Surrogate-model predictions

1. h-BN, substitutional Ca on the B site with a single Ni interstitial as its nearest neighbour: surrogate HSE06 (remark: shallow levels aren't counted) transition level above valence band (+1/0) 1.99 eV
2. hexagonal La2O3 (P-3m1), Ti in place of one La atom next to an extra, interstitial C atom: ML-estimated HSE06 (remark: shallow levels aren't counted) -2/-3 level relative to the VBM 4.76 eV
3. β-Si3N4, silver in place of one silicon atom next to carbon at a silicon site: ML-predicted HSE06 (remark: shallow levels aren't counted) +1/0 thermodynamic level (from VBM) 0.46 eV
4. zinc-blende GaP, Lu on Ga's site next to Mo on Ga's site: estimated HSE06 (remark: shallow levels aren't counted) ε(+1/0) above the valence band maximum 1.16 eV
5. monoclinic ZrO2 (P21/c), complex of Ge replacing a Zr atom and Ni replacing a Zr atom: surrogate HSE06 (remark: shallow levels aren't counted) (-1/-2) level measured from the valence band maximum 1.7 eV
6. wurtzite AlN, N_Al-Re_Al pair: ML-estimated HSE06 (remark: shallow levels aren't counted) ε(-3/-4) − E_V 5.22 eV
7. bixbyite In2O3 (Ia-3), nearest-neighbor pair of an extra, interstitial iron atom and a fluorine atom at an interstitial site: ML-HSE06 (remark: shallow levels aren't counted) +1/0 charge-state transition energy above the VBM 2.24 eV
8. monoclinic HfO2, vacancy of Hf next to interstitial Be: ML-predicted HSE06 (remark: shallow levels aren't counted) (0/-2) level measured from the valence band maximum 1.54 eV
9. α-quartz SiO2, C on Si's site next to Y on Si's site: surrogate HSE06 (remark: shallow levels aren't counted) E(+1/0) − E_VBM 1.06 eV
10. alpha-Al2O3 (R-3c), first-neighbour pair formed by a single K atom replacing Al and a single C atom replacing Al: estimated HSE06 (remark: shallow levels aren't counted) (+3/+2) level measured from the valence band maximum 0.2 eV
11. zinc-blende GaAs, B_Ga-P_Ga pair: ML-estimated HSE06 (remark: shallow levels aren't counted) +1/0 ionization level above the VBM 0.83 eV
12. silicon, B atom occupying a Si site paired with Pd in place of one Si atom: ML-predicted HSE06 (remark: shallow levels aren't counted) +1/0 ionization level above the VBM 0.31 eV
13. hafnon (HfSiO4), nearest-neighbor pair of a Zr atom occupying a Si site and B on the Si site: surrogate HSE06 (remark: shallow levels aren't counted) E(0/-1) − E_VBM 1.31 eV
14. bulk 2H-WS2, Ti on W's site next to a vacancy of W: ML-HSE06 (remark: shallow levels aren't counted) 0/-1 charge-state transition energy above the VBM 0.06 eV
15. rutile TiO2, first-neighbour pair formed by Al occupying one Ti site and interstitial Cu: surrogate HSE06 (remark: shallow levels aren't counted) +1/0 ionization level above the VBM 1.84 eV
16. β-Ga2O3, nearest-neighbor pair of P at an O site and Al substituting for Ga: ML-HSE06 (remark: shallow levels aren't counted) position of the +5/+3 level above the VBM 1.42 eV
17. 4H-SiC, P_Si-Pd_Si pair: surrogate HSE06 (remark: shallow levels aren't counted) E(+1/0) − E_VBM 0.72 eV
18. zinc-blende SiGe (F-43m), O on Ge's site next to P on Si's site, an ordered alloy: ML-HSE06 (remark: shallow levels aren't counted) ε(0/-1) referenced to the valence band edge 0.78 eV